Within ML-r2SCAN, Ag4PbP12 (Cm, no. 8) (calculated at 300 K) is found to have a lattice thermal conductivity at a grain size of 100 nm of 0.84 W/mK. Sr3MnU2S9 (P-3m1, no. 164) was studied in ML-r²SCAN+rVV10 shifted to the HSE06 gap, where its direct optical absorption coefficient α at λ = 589 nm equals 10.5 per μm. Within ML-HSE06, Cs2Hg6Se7 (P42nm) is found to have an estimated E_g^SOC of 0.95 eV. Ba3Al(BO3)3 (R-3, no. 148) was studied in ML-r²SCAN shifted to the HSE06 gap + spin-orbit coupling, where its refractive index n in the crystallographic c direction at λ = 589 nm equals 1.78. Within ML-r2SCAN, Cu4SiPd4Pt2 (R-3, no. 148) is found to have an ε_2 at 0.5 eV excluding the intraband (Drude) term of 84. Within ML-r²SCAN+rVV10, amorphous Zr43Sn27Ge21Ga9 oxide (remark: a learned potential made the glass) is found to have a mean number of nearest neighbours around a cation of 5.73. Within ML-r²SCAN+U and HSE06, ZrCuMoO6 (P1, no. 1) is found to have a max. polar LO freq. of 923 cm^-1. Within ML-r²SCAN+U and HSE06, Ca2Te3O8 (P-1) is found to have a total IR intensity of 8839 km/mol.